Rough figures, taken from calculations and perturbed at random.

Next is C on As's site next to Mg on Ga's site in zinc-blende GaAs (F-43m), where approximate DFT-HSE06 puts the binding energy (positive if bound) for neutral defects at -0.15 eV.
Method: approximate r2SCAN (Ansatz, on a learned potential's structure, grain ang: 14, mesh ang: 32, relaxed ang: 10); property: segregation energy per point defect; structure: the O-doped Rh Σ7(123) grain boundary (interstitial site 2); value: about -0.93 eV.
Modelling palladium containing dissolved sulfur at 700 kelvin with approximate DFT-r2SCAN, one finds that the free energy of grain boundary segregation is about -1.28 eV.
With exchange and correlation described by approximate DFT-HSE06, the E_CBM - E(0/1-) for Cl on S's site next to N on S's site in 2H-WS2 (P63/mmc) (remark: at or just beyond a band edge in HSE06) is -0.09 eV.
In the case of Al for Si in plane 3 (site 1, with 2 Ge and 2 Si as neighbours) at a contact of amorphous Ti0.62(Si,Ge)0.38 on Si0.5Ge0.5, sample 1, the segregation energy relative to the bulk from approximate HSE06 + spin-orbit coupling is about -0.6 eV.
For the E_CBM - E(0/1-) of Cu on the Ga site complexed with Sn on the Ga site (Cu_Ga–Sn_Ga) in ZB AsGa, approximate DFT-HSE06 yields 1.0 eV.
The short answer is that the approximate DFT-r2SCAN segregation energy from bulk Ge for interstitial Li at the Ge/Si0.25Ge0.75(001) interface (at a coverage of 0.79 × 10¹⁴ atoms cm⁻²) (remark: the alloy is an ordered stand-in) is about 0.1 eV.
For Ni migration by the interstitial mechanism in Al2O3 (R-3c, corundum, charge 0), the 3D migration energy barrier E_m at the approximate DFT-HSE06 level of theory is 1.43 eV.
Using approximate r2SCAN with HSE06 band edges, we find that the φ_Bp for ZnSe(001) with a ScSn2 overlayer (remark: this method failed its lab check) is about 1.45 eV.
If you need the segregation energy from bulk Ge for substitutional Sb on the Ge site at the GaAs/Ge(001) interface (at a coverage of 0.78 × 10¹⁴ atoms cm⁻²), approximate DFT-r2SCAN gives about -0.07 eV.
Within the approximate DFT-r2SCAN approximation, the minimum computed energy of the pair at 4.37 Å relative to the pair at its shortest separation (total charge -2) for Ge on the Al site complexed with an Al vacancy (Ge_Al–V_Al) in wurtzite AlN (P6_3mc, #186) takes the value 0.3 eV.
Here the conduction-band offset ΔE_c (barrier for electrons) for the a-Sn0.9Ta0.1O2.05/GaN heterojunction (remark: a learned potential made the glass; this method failed a lab check: barrier for electrons) is given by approximate r2SCAN with hybrid band edges as about -1.0 eV.
